Surrogate-model predictions

YPd3(111) grown on Zr3AlN(001) by ML-estimated r2SCAN+rVV10 → ideal work of separation 3.2 J/m^2
CdGeAs2(101) grown on Zn2SnO4(001) [spinel (100)] by ML-estimated r2SCAN+rVV10 → ideal work of separation 0.9 J/m^2
rock salt-structured NbC(110) with an Al3Sc(111) overlayer by ML-estimated r2SCAN+rVV10 (remark: this method has passed no lab check, and failed one on pairs that react) → ideal work of separation 3.4 J/m^2
I-42m Cu2HgSiTe4(110) on F-43m InP(110) by ML-estimated r2SCAN+rVV10 → ideal work of separation 0.8 J/m^2
MgPd(111) grown on YGe(001) by ML-estimated r2SCAN+rVV10 → ideal work of separation 2.6 J/m^2
V3Ge(110) grown on SrHg(100) by ML-estimated r2SCAN+rVV10 → ideal work of separation 2.6 J/m^2
P42/mnm MoO2(101) on R-3m HgIn(01-12) by ML-estimated r2SCAN+rVV10 → ideal work of separation 1.1 J/m^2
Nb3Ge(111) grown on Sb2Te2Se(0001) by ML-estimated r2SCAN+rVV10 (remark: this method failed a lab check: work of separation) → ideal work of separation 2.4 J/m^2
MgPd(110) grown on CuAl2(110) by ML-estimated r2SCAN+rVV10 → ideal work of separation 2.6 J/m^2
W5Si3(101) grown on Hf(0001) by ML-estimated r2SCAN+rVV10 → ideal work of separation 4.6 J/m^2
Sr3BiN(110) grown on InGaAs2(100) [zincblende (110)] by ML-estimated r2SCAN+rVV10 → ideal work of separation 0.8 J/m^2
HfRu(110) grown on ZrGeTe4(010) by ML-estimated r2SCAN+rVV10 (remark: this method failed a lab check: work of separation) → ideal work of separation 1.8 J/m^2
orthorhombic perovskite-structured CaTiO3(001) with a Cu(111) overlayer by ML-estimated r2SCAN+rVV10 (remark: this method failed a lab check: a work of adhesion's change between two substrates) → ideal work of separation 0.9 J/m^2
TaN(001) (rock salt type) with a Zr(0001) overlayer by ML-estimated r2SCAN+rVV10 (remark: this method has passed no lab check, and failed one on pairs that react) → ideal work of separation 3.3 J/m^2
VB2(10-12) grown on YAg(100) by ML-estimated r2SCAN+rVV10 → ideal work of separation 3.7 J/m^2
AlAs(100) grown on Te(10-10) by ML-estimated r2SCAN+rVV10 → ideal work of separation 1 J/m^2
Nb2C(100) grown on AuSn4(001) by ML-estimated r2SCAN+rVV10 → ideal work of separation 2.6 J/m^2
Nb3Si2(110) grown on Tl2PtCl6(110) by ML-estimated r2SCAN+rVV10 (remark: this method failed a lab check: work of separation) → ideal work of separation 2.3 J/m^2
P63/mmc Hf(0001) on Fd-3m HfW2(110) by ML-estimated r2SCAN+rVV10 → ideal work of separation 4.7 J/m^2
Ir2P(100) grown on Ba3V2O8(01-12) by ML-estimated r2SCAN+rVV10 (remark: this method failed a lab check: work of separation) → ideal work of separation 1 J/m^2
HfB2(10-11) grown on Pt2Te3(0001) by ML-estimated r2SCAN+rVV10 → ideal work of separation 1.2 J/m^2
TaB(010) grown on NaI(100) by ML-estimated r2SCAN+rVV10 (remark: this method failed a lab check: work of separation) → ideal work of separation 0.8 J/m^2
Ca(110) grown on HfC(100) by ML-estimated r2SCAN+rVV10 → ideal work of separation 1.3 J/m^2
Fd-3m Bi2Ru2O7(100) on Fm-3m TaN(100) by ML-estimated r2SCAN+rVV10 → ideal work of separation 2.7 J/m^2